Mn₃Tl₅CdF₁₄ (R3̄m); ML-r2SCAN+U (remark: without LO-TO splitting); top optical phonon 474 cm-1
CaCuF₆ (R3̄m); ML-DFT (r2SCAN); bulk modulus 70 GPa
film of hexagonal Pt₂Ge(101̄0) on orthorhombic barium zinc oxysulfide (110); ML-r2SCAN+rVV10 (remark: this method failed a lab check); work of separation 1.7 J/m²
Sn₅Sb₆Pb₄O₂₆ (C2/c), native Sn interstitial, in the growth that favours it most; ML-r2SCAN with HSE06 band edges (remark: further charges may be stable); formation energy with Fermi level in mid gap 2.9 eV
P63mc ZnO(11-20) on Immm RbO(011); ML-r2SCAN+rVV10 with HSE06 band edges; valence offset (film less substrate) -1.9 eV
CdICl (P21/m); ML-r2SCAN+rVV10; mean electron mass 0.4 m_e
double-layer YHfI; ML-r2SCAN+rVV10 (remark: this method failed a lab check); work of separation 0.32 J/m²
Cu3Au(111) on SrVO3(110) (cubic perovskite structure); ML-r2SCAN+rVV10 (remark: this method failed a lab check); work of separation 0.9 J/m²
film of tetragonal molybdenum disilicide (001) on orthorhombic lanthanum yttrium oxide (110); ML-r2SCAN+rVV10 (remark: this method failed a lab check); work of separation 1.7 J/m²
amorphous Fe82W18 oxide; ML-r2SCAN+rVV10 (remark: a learned potential made the glass); formation energy -2.1 eV/atom
Ca₇Al₆SiO₁₈ (P4₂); ML-DFT (r2SCAN); mean electron mass 0.5 m_e
Sr₂Cd₂P₃ (P31m); ML-DFT (r2SCAN); predicted band gap 0.4 eV
Al₀.₀₆₂₅Ga₀.₉₃₇₅As₀.₅₆₂₅Sb₀.₄₃₇₅/GaSb₀.₃₁₂₅As₀.₆₈₇₅ heterojunction, (001) orientation, at the in-plane lattice constant of Si₀.₇₈₁₂₅Ge₀.₂₁₈₇₅; ML-HSE06 with spin–orbit coupling (remark: this method failed a lab check); electron barrier from the first layer into the second -0.1 eV
Hf2InC (P63/mmc), In migration by the vacancy mechanism, path: the easiest; ML-r2SCAN on a learned potential's paths; migration barrier 0.9 eV
Ti₂VCo₃ (P3̄m1); ML-DFT (r2SCAN); shear modulus 91 GPa
bismuth(011̄2)/monolayer molybdenum disulfide contact; ML-r2SCAN+rVV10 with HSE06 band edges (remark: this method failed a lab check); electron barrier 0.3 eV
tetragonal tantalum arsenide (001)/trigonal selenium(101̄0) stack; ML-r2SCAN+rVV10 with HSE06 band edges (remark: this method failed a lab check); electron barrier 1.2 eV
Hf₂IrCu (C2/m); ML-DFT (r2SCAN); plasma frequency 3.2 eV
Y3Ga2Si2 (Immm), (001) surface; ML-RPBE; adsorption energy of H by RPBE -0.2 eV
Ba₂MnSb₂ (Pnma), (100) face, from the bulk band edges; ML-r2SCAN+rVV10; ionization energy 3.6 eV
amorphous Pr0.7Al0.3O1.5 on GaN; ML-r2SCAN with hybrid band edges (remark: a learned potential made the glass; this method failed a lab check; 4f levels left out); electron barrier 1.8 eV
Hf3CoGe2Ir5Os2 (P4/mmm), (211) surface; ML-DFT (r2SCAN); work function 4.5 eV
AlWO₄ (Pmn2₁); ML-r2SCAN+U and HSE06; static permittivity 21
Li2SrHfF8 (C2/m), (11-2) surface; ML-DFT (r2SCAN); ionization energy 8.8 eV
amorphous silicon-arsenic-selenium (12 at.% Si, 22 at.% As and 66 at.% Se); an ML model of a learned potential; density 3.8 g/cm³
Sn on AlN(0001); ML-DFT (r2SCAN); interface energy 1.8 J/m²
Zr₄Pd₂₇O₃ (I4/mmm); ML-DFT (PBEsol); phonon-limited resistivity at 300 K 28 μΩ cm
TmScO₃ (R3̄); ML-DFT (r2SCAN); bulk modulus 174 GPa
La₄Sb₂NTe (P2/m); ML-r2SCAN+rVV10; bulk modulus 64 GPa
amorphous Pb-Bi-O (cation ratio Pb:Bi = 51:49); ML-r2SCAN+rVV10 (remark: a learned potential made the glass); density 8.3 g/cm³
KTh2(PO4)3 (R-3c), (10-14) surface; ML-r2SCAN+rVV10; ionization energy 6.4 eV
sodium tantalate/Bi₀.₅La₀.₅AlO₃ heterojunction, (001) orientation, at the in-plane lattice constant of CaZr₀.₅Ge₀.₅O₃; an ML model of a dielectric-dependent hybrid with spin–orbit coupling (remark: this method failed a lab check); electron barrier from the first layer into the second 0.3 eV